Machine-learned estimates follow: all values approximate what the named method would give, and none is a calculation or measurement. Some random noise has been added.

Using surrogate HSE06, we find that the binding energy (energy released when two neutral defects form a neutral pair) for GaN containing substitutional Na on the Ga site and an interstitial Ta atom as nearest neighbours is about 5.8 eV.
The table lists the surrogate r2SCAN best-site segregation energy (interface minus semiconductor interior) for interstitial Ta placed at the Mg-on-SiGe(110) interface (remark: an idealized interface) as -0.92 eV.
What does surrogate r2SCAN give for the best-site segregation energy of a single Se atom replacing Ge at the interface that Ge(001) forms with CoSi2 (fluorite type) (remark: an idealized interface)? -2.5 eV.
Q: What is the surrogate HSE06 interstitial binding energy (relative to the existing neutral cluster and a distant neutral interstitial, positive if bound) for a vacancy decorated with two Ga on adjacent substitutional sites in Si with Ru at an interstitial site attached? A: 3.08 eV.
The surrogate HSE06 prediction for the pair dissociation energy (energy needed to split the neutral pair into isolated neutral defects) of Cl on the N sublattice with Si on the N sublattice as its nearest neighbour in BN (F-43m) is 3.66 eV.
The value we adopt for the surrogate HSE06 neutral-pair binding energy of silicon with a single Ba atom replacing Si sitting right next to a single Hf interstitial is 2.70 eV.
The value we adopt for the surrogate r2SCAN interfacial dopant segregation energy of a substitutional P atom in the interfacial region of PtGe/Si(001) (remark: an idealized interface) is -1.12 eV.
The predicted association energy (energy released on pairing, with all species neutral) for a defect pair in silicon with a substitutional Se atom next to Au on a host lattice site, using surrogate HSE06, is 2.1 eV.
For a system consisting of the Hf interstitial and one Ga atom in place of a host Ti atom side by side in SrTiO3, the surrogate HSE06 pair binding strength (energy by which the neutral pair lies below its separate neutral constituents) is 3.42 eV.
The surrogate r2SCAN data give the relaxed adhesion energy (work per area to split the interface, minimized over which surface keeps the impurity) for TiN(001) on rock salt-type MgO(110) with Cr impurities at 5.4e14 cm⁻² trapped beneath the film (remark: not checked against measurements) as 1.6 J/m².
If surrogate r2SCAN is used for substitutional Ga on the Si site at the Sc/Si(001) interface (remark: an idealized interface), the resulting minimum segregation energy (interface minus semiconductor interior, at the most favourable site) is -0.85 eV.
The relaxed work of separation (cost per unit area of detaching the film, with the impurity on the more favourable face) obtained with surrogate r2SCAN for Cr(110) on Zr-ended SrZrO3(101) (orthorhombic perovskite structure) with B impurities at 1.3e15 cm⁻² between them (remark: not checked against measurements) is 2.2 J/m2.
